Formula; Symmetry; Functional; Interband ε2 (1 eV)
hexagonal CeRhIn; P-62m, hexagonal; ML-r2SCAN; 36.0
rhombohedral Ba3Y2NaI6; R-3, rhombohedral; ML-r2SCAN+rVV10; 6.6
orthorhombic Li3CoGaAl2Si2; Amm2, orthorhombic; ML-r2SCAN; 18.7
IrIn3; P42/mnm; ML-r2SCAN; 15.3
tetragonal Mg3Ta5Au4; P4/mmm, tetragonal; ML-r2SCAN; 41.0
tetragonal Ca3MgSn2; P4/mmm, tetragonal; ML-r2SCAN; 19.1
orthorhombic Sc5La2Ag; Pbam, orthorhombic; ML-r2SCAN; 39.2
tetragonal HfVCo2Rh2Al2; P-4m2, tetragonal; ML-r2SCAN; 19.1
tetragonal ScCu2Pt2; I4/mmm, tetragonal; ML-r2SCAN; 26.5
hexagonal CrFe2GeSb2As; P-6m2, hexagonal; ML-r2SCAN; 31.2
trigonal BaYPd2Mo2; P-3m1, trigonal; ML-r2SCAN; 27.8
cubic Ta5RhS; F-43m, cubic; ML-r2SCAN; 48.8
orthorhombic LaTaPbSi; Cmcm, orthorhombic; ML-r2SCAN; 25.7
tetragonal SrLa3Mg6Cu2Pt2; I4mm, tetragonal; ML-r2SCAN; 37.8
orthorhombic MoSi; Cmcm, orthorhombic; ML-r2SCAN; 27.6
orthorhombic MgAg5PdAu3; Pmc21, orthorhombic; ML-r2SCAN; 23.5
rhombohedral ScIn4Zr3C8; R-3m, rhombohedral; ML-r2SCAN; 19.9
tetragonal Ba4YZn5; P4/mmm, tetragonal; ML-r2SCAN; 25.1
monoclinic La4Mg3Al4Zn2InNi4; P21/m, monoclinic; ML-r2SCAN; 35.3
orthorhombic Zr3In2Pd18N; Pmm2, orthorhombic; ML-r2SCAN; 32.8
Sc2Zr5In; Amm2; ML-r2SCAN; 47.9
Ba2YScRu3Se7; Amm2; ML-r2SCAN+rVV10; 6.5
LaIr3Ge2; P6/mmm; ML-r2SCAN; 26.8
MgSn2As2; I41/amd; ML-r2SCAN+rVV10; 7.7
TbNdB2Ru8; P6/mmm; ML-r2SCAN; 59
trigonal Fe4Ag3Au2; P-3m1, trigonal; ML-r2SCAN; 30.6
monoclinic Hf2Ag3; C2/m, monoclinic; ML-r2SCAN; 30.9
AlZn4; R-3m; ML-r2SCAN; 56
Ca2In; C2/m; ML-r2SCAN; 33.0
orthorhombic VO2Ir; Amm2, orthorhombic; ML-r2SCAN; 17.6
rhombohedral ZrCu4ZnSc2; R-3m, rhombohedral; ML-r2SCAN; 36.0
tetragonal Ba2V4ZnAs3; P-4m2, tetragonal; ML-r2SCAN; 17.5